Mn4 O5 Zn1 (#87); ML-HSE06; ion-clamped dielectric constant 4.57
Ga2 Ge1 O5 (#63); ML-HSE06; ion-clamped dielectric constant 3.57
Ag1 Np1 Rb1 S3 (#63); ML-HSE06; ion-clamped dielectric constant 5.38
α-Li7VN4; ML-HSE06; ion-clamped dielectric constant 4.64
Al1 Cl3 (#176); ML-r2SCAN; r2SCAN high-frequency relative permittivity 2.82
Cs3 K1 O9 Ta3 Te1 (#1); ML-HSE06; ion-clamped dielectric constant 3.20
Ba1 Pt2 S4 (#11); ML-r2SCAN; ion-clamped dielectric constant 7.95
Ca2 Ge1 Sn1 Te4 (#148); ML-r2SCAN; ion-clamped dielectric constant 11.7
CaSc2ZrO6 (Cc); ML-HSE06; ion-clamped dielectric constant 3.86
Ca3MgCd4O8 (P-42m); ML-HSE06, on the structure from r2SCAN+U; ion-clamped dielectric constant 3.80
LiTlO2 (R-3m); ML-r2SCAN; ion-clamped dielectric constant 5.37
ScSi3N5 (P21/m); ML-r2SCAN; ion-clamped dielectric constant 4.87
Ba2 Bi2 Br14 Si1 (#1); ML-r2SCAN; r2SCAN high-frequency relative permittivity 3.95
Ba1 K4 Lu2 O9 Pd1 Th1 (#1); ML-HSE06; ion-clamped dielectric constant 3.65
N3 Sr1 Ta1 (#12); ML-r2SCAN; r2SCAN high-frequency relative permittivity 6.60
Ag5 O12 Os1 S7 Te3 (#12); ML-PBEsol+U; ion-clamped dielectric constant 6.42
Am2MnGe2F18 (P-1); ML-HSE06; ion-clamped dielectric constant 2.36
Al1 F6 Sc1 (#149); ML-r2SCAN0; ion-clamped dielectric constant 2.01
Ba4 O15 Sb8 Se3 (#6); ML-r2SCAN; ion-clamped dielectric constant 5.18
GaVO4 (P3121); ML-r2SCANh; ion-clamped dielectric constant 2.96
GaBiSe2O (C2/m); ML-HSE06; ion-clamped dielectric constant 8.2
As1 Ba2 K1 O12 Rb2 W2 (#2); ML-r2SCAN; ion-clamped dielectric constant 2.72
B1 H4 K1 (#62); ML-HSE06; ion-clamped dielectric constant 2.30
Al6 Mg4 O12 S1 (#217); ML-r2SCAN; ion-clamped dielectric constant 2.62